At the ML-r2SCAN level, MgGeAsP in #9 (temperature: 300 K) shows a median heat-carrier speed of 2.8 km/s. According to ML-r2SCAN, Cu2CdGeS4 in #31 (temperature: 300 K) has a median heat-carrier speed of 2.3 km/s. At the ML-r²SCAN+U level, La2InSbO7 in #74 (temperature: 300 K) shows a median heat-carrier speed of 3.1 km/s. According to ML-r2SCAN, Dy2O2(SiN2) in #164 (temperature: 300 K) has a median heat-carrier speed of 2.9 km/s. At the ML-r2SCAN level, CaGd2O4 in #227 (temperature: 300 K) shows a median heat-carrier speed of 2.7 km/s. According to ML-r2SCAN, Nd3MnBiS7 in #173 (temperature: 300 K) has a median heat-carrier speed of 2.0 km/s. At the ML-r²SCAN+U level, CaFe(PO4)F2 in #14 (temperature: 300 K) shows a median heat-carrier speed of 2.7 km/s. According to ML-r²SCAN+U, BaNi(PO4)2 in #147 (temperature: 300 K) has a median heat-carrier speed of 2.9 km/s. At the ML-r2SCAN level, CaAs2Se4 in #5 (temperature: 300 K) shows a median heat-carrier speed of 1.5 km/s. At the ML-r2SCAN level, ZnCN2 in P63/mmc (at 300 K) shows a median heat-carrier speed of 3.7 km/s. At the ML-r²SCAN+U level, Sr2MgFe(CO3)4 in P-1 (at 300 K) shows a median heat-carrier speed of 2.9 km/s. According to ML-r2SCAN, Cs2TiO3 in #64 (temperature: 300 K) has a median heat-carrier speed of 1.8 km/s. According to ML-r²SCAN+rVV10, BaKScTe2Se in #42 (temperature: 300 K) has a median heat-carrier speed of 1.7 km/s. At the ML-r2SCAN level, NaAlSe3S3Cl2 in #43 (temperature: 300 K) shows a median heat-carrier speed of 1.4 km/s. At the ML-r2SCAN level, Ni2Pt3O8 in #12 (temperature: 300 K) shows a median heat-carrier speed of 3.0 km/s. At the ML-r2SCAN level, Y2LuIn3O9 in #62 (temperature: 300 K) shows a median heat-carrier speed of 2.7 km/s. According to ML-r2SCAN, ThB4O8 in C2/c (at 300 K) has a median heat-carrier speed of 3.4 km/s. At the ML-r²SCAN+rVV10 level, BeHg2CdTe4 in #121 (temperature: 300 K) shows a median heat-carrier speed of 1.4 km/s. At the ML-r2SCAN level, LuSnSbO6 in #149 (temperature: 300 K) shows a median heat-carrier speed of 2.9 km/s. At the ML-r2SCAN level, SrCa3Si2 in C2 (at 300 K) shows a median heat-carrier speed of 2.7 km/s. According to ML-r2SCAN, ordered Mg0.25Hg0.25Cd0.5S in #15 (temperature: 300 K) has a median heat-carrier speed of 1.6 km/s. According to ML-r2SCAN, Pr3ONSe2 in #12 (temperature: 300 K) has a median heat-carrier speed of 2.1 km/s. At the ML-r2SCAN level, BaMnFeO6 in #149 (temperature: 300 K) shows a median heat-carrier speed of 2.7 km/s. According to ML-r²SCAN+rVV10, Ca7Mg4Cu2Sb4As4 in #2 (temperature: 300 K) has a median heat-carrier speed of 2.5 km/s. At the ML-r²SCAN+rVV10 level, ordered ZnSnSb0.5P1.5 in #5 (temperature: 300 K) shows a median heat-carrier speed of 2.4 km/s. At the ML-r²SCAN+rVV10 level, HfOSe in #129 (temperature: 300 K) shows a median heat-carrier speed of 2.6 km/s. At the ML-r2SCAN level, Lu5Gd3O12 in #24 (temperature: 300 K) shows a median heat-carrier speed of 2.6 km/s. According to ML-r2SCAN, RbIn2CuS4 in #63 (temperature: 300 K) has a median heat-carrier speed of 2.1 km/s. At the ML-r2SCAN level, Sn2MnGeS4 in #31 (temperature: 300 K) shows a median heat-carrier speed of 1.6 km/s. At the ML-r²SCAN+rVV10 level, BaScCoSe3 in #63 (temperature: 300 K) shows a median heat-carrier speed of 2.0 km/s. At the ML-r²SCAN+rVV10 level, AgInSeO in #9 (temperature: 300 K) shows a median heat-carrier speed of 1.4 km/s. According to ML-r2SCAN, Na3HTe in #218 (temperature: 300 K) has a median heat-carrier speed of 2.0 km/s.